KCsSe(001) in Pnma, No. 62, from the bulk band edges
functional: ML-r2SCAN meta-GGA
VBM depth below vacuum: 3.0 eV

BaCu2ZrS4(310) in I222, No. 23, from the bulk band edges
functional: ML-r²SCAN+rVV10
VBM depth below vacuum: 4.9 eV

TiO2(0001) in P-6m2, No. 187, from the bulk band edges
functional: ML-HSE06 hybrid DFT
VBM depth below vacuum: 9.2 eV

double perovskite La2MgTiO6(10-1), from the bulk band edges
functional: ML-HSE06 hybrid DFT
VBM depth below vacuum: 7.1 eV

BaCl2(331) in Fm-3m, No. 225, from the bulk band edges
functional: ML-HSE06 hybrid DFT
VBM depth below vacuum: 7.6 eV

Ag3NbF12(1-10) in P-1, No. 2, from the bulk band edges
functional: ML-r2SCAN meta-GGA
VBM depth below vacuum: 8.2 eV

Ba2NbO5(101) in I4/m, No. 87, from the bulk band edges
functional: ML-r2SCAN meta-GGA
VBM depth below vacuum: 4.8 eV

LiY3P2Se2 in P-4m2, (114) surface, from the bulk band edges
functional: ML-r²SCAN+rVV10
VBM depth below vacuum: 4.5 eV

Zn3(BO3)2(01-12) in R-3c, No. 167, from the bulk band edges
functional: ML-HSE06 hybrid DFT
VBM depth below vacuum: 8.0 eV

Sn2TeSe(20-1) in P21/c, No. 14, from the bulk band edges
functional: ML-r²SCAN+rVV10
VBM depth below vacuum: 4.5 eV

AgZn2AlO4(101) in I-42m, No. 121, from the bulk band edges
functional: ML-HSE06 hybrid DFT
VBM depth below vacuum: 6.7 eV

Ba3Ca3V2Cl6O14(102) in P-42m, No. 111, from the bulk band edges
functional: ML-HSE06 hybrid DFT
VBM depth below vacuum: 7.1 eV

Y11AlF36(111) in P1, No. 1, from the bulk band edges
functional: ML-r2SCAN meta-GGA
VBM depth below vacuum: 9.2 eV

NaMgSiAgO4(001) in P-1, No. 2, from the bulk band edges
functional: ML-r2SCAN meta-GGA
VBM depth below vacuum: 5.0 eV

Ba3Sb2O6(11-1) in P-1, No. 2, from the bulk band edges
functional: ML-r2SCAN meta-GGA
VBM depth below vacuum: 4.1 eV

Cu2MgIn2S5 in C2221, (100) surface, from the bulk band edges
functional: ML-r2SCAN meta-GGA
VBM depth below vacuum: 5.2 eV

BaGa2Se4 in Cccm, (011) surface, from the bulk band edges
functional: ML-HSE06 hybrid DFT
VBM depth below vacuum: 6.5 eV

RbHfAsS(011) in P21/m, No. 11, from the bulk band edges
functional: ML-HSE06 hybrid DFT
VBM depth below vacuum: 3.7 eV

Ba2La2Nb2WO13(100) in P-1, No. 2, from the bulk band edges
functional: ML-HSE06 hybrid DFT
VBM depth below vacuum: 6.5 eV

NaInP4O12(010) in C2/c, No. 15, from the bulk band edges
functional: ML-HSE06 hybrid DFT
VBM depth below vacuum: 10.0 eV

NbV3InAs3O19(110) in I4/mcm, No. 140, from the bulk band edges
functional: ML-HSE06 hybrid DFT
VBM depth below vacuum: 10.2 eV

Sr14Zn7Co2NiF48 in P21, (001) surface, from the bulk band edges
functional: ML-HSE06 hybrid DFT
VBM depth below vacuum: 6.9 eV

PdTeO4 in C2/c, (20-1) surface, from the bulk band edges
functional: ML-r2SCAN meta-GGA
VBM depth below vacuum: 6.8 eV

Ti16Fe2SiO37(1-10) in P-1, No. 2, from the bulk band edges
functional: ML-r²SCAN+U
VBM depth below vacuum: 7.5 eV

PbHfO3 in R3c, (11-23) surface, from the bulk band edges
functional: ML-r2SCAN meta-GGA
VBM depth below vacuum: 5.9 eV

(NH4)2HAsO4(10-1) in P21/c, No. 14, from the bulk band edges
functional: ML-HSE06 hybrid DFT
VBM depth below vacuum: 7.4 eV

RuOsSi4(001) in Cmce, No. 64, from the bulk band edges
functional: ML-HSE06 hybrid DFT
VBM depth below vacuum: 4.6 eV

Ge2SiN4(0001) in R-3, No. 148, from the bulk band edges
functional: ML-HSE06 hybrid DFT
VBM depth below vacuum: 7.1 eV

Sc2HfO5 in Pnma, (001) surface, from the bulk band edges
functional: ML-HSE06 hybrid DFT
VBM depth below vacuum: 7.9 eV

BiOBr in P21/c, (001) surface, from the bulk band edges
functional: ML-r2SCAN meta-GGA
VBM depth below vacuum: 7.3 eV

InSb2Se4Cl in R3c, (11-20) surface, from the bulk band edges
functional: ML-HSE06 hybrid DFT
VBM depth below vacuum: 5.9 eV

K2TaO2F3(100) in Pnma, No. 62, from the bulk band edges
functional: ML-HSE06 hybrid DFT
VBM depth below vacuum: 6.1 eV